Approximate values: calculated results with some random noise added.

Going by approximate r²SCAN (VASP, relaxed), the segregation energy from the bulk for Ga for Si in plane 3 (site 1, with 4 Si as neighbours) at a contact of amorphous Ti0.50Si0.50 on Si, sample 2 should be -0.9 eV.
What does approximate DFT (r2SCAN) give for the transition level above valence band (0/-1) of the Ga-Si pair (Ga_As–Si_As) in gallium arsenide? about 0.14 eV.
Modelling cubic PbS(100)/tetragonal SnO₂(100) with approximate r²SCAN+rVV10 with HSE06 band edges, one finds that the valence offset (film less substrate) is 3.9 eV.
Approximate DFT (r2SCAN) | a-ZrO₂ covered by crystalline Ta, with 4.5 interfacial O atoms per nm² (remark: a learned potential made the glass) | unrelaxed work of separation | about 3.79 J/m²
With the approximate r²SCAN+rVV10 with HSE06 band edges functional, the conduction offset (film less substrate) for tetragonal CuInS₂(103)/anti-PbCl2-type Cs₂S(100) works out to about -1.59 eV.
The predicted transition level above valence band (+1/0) for the La-H pair (La_Zr–Hᵢ) in monoclinic zirconia, using approximate DFT (r2SCAN), is 0.1 eV.
For reference, the approximate r²SCAN (VASP, relaxed) shift of the electron barrier for P for Si in plane 2 (site 1, with 4 Si as neighbours) at a contact of amorphous Ti0.50Si0.50 on Si, sample 14 is -0.12 eV.
The shift of the band offsets (GaAs less Ge) obtained with approximate hybrid DFT (HSE06) for O as an interstitial at the interface of GaAs on Ge(001) (1.55×10¹⁴ per cm²) (remark: a nearly equal site gives another shift) is about 0.06 eV.
What does approximate dielectric-dependent hybrid+SOC give for the hole barrier from the first layer into the second of the AgTaO₃/CaHfO₃ heterojunction, strained to SrTiO₃ (001)? 0.82 eV.
In the approximate DFT (r2SCAN) description of the Si₀.₇₅Ge₀.₂₅/Si(001) interface containing Br interstitials (1.69 x 10^14 cm^-2) (remark: the alloy is an ordered stand-in), the partition energy (inside Si0.75Ge0.25 less inside Si) is -0.24 eV.
If approximate DFT (r2SCAN) is used for He migration by the interstitial mechanism in InGaZnO4 (P2/m, ordered crystalline, charge 0), the resulting upper bound on the migration barrier (in all three dimensions) is 2.61 eV.
Note that the approximate hybrid DFT (HSE06) binding energy (positive if they attract) (between neutral defects) for the N-P pair (N_Ge–P_Ge) in germanium is about 1.76 eV.
We report the approximate r²SCAN+rVV10 with HSE06 band edges hole barrier from the lower sheet into the upper for LaOBr/WSSe bilayer (remark: this method failed a lab check: barrier for holes) as 2.75 eV.
Q: What is the approximate DFT (r2SCAN) metastable transition level above valence band (+5/+4) for the C-Ga pair (C_O–Ga_Al) in α-alumina (R3̄c, No. 167) (remark: C_O–Ga_Al(+4) may not be converged)? A: -0.17 eV.
For a system consisting of In0.1875Ga0.8125As0.75P0.25/Ge0.90625Sn0.09375 on Ge0.90625Sn0.09375(110), the approximate HSE06+SOC hole barrier from the first layer into the second is about -0.98 eV.
The predicted work of separation for β-Ta₂N(101̄0)/cubic Lu₂O₃(100) (remark: this method failed a lab check: work of separation), using approximate r²SCAN+rVV10, is 2.19 J/m².
The approximate hybrid DFT (HSE06) segregation energy (from the interior of Ge) for O as an interstitial at the interface of Ge on Si(110) (1.59×10¹⁴ per cm²) is -1.54 eV.
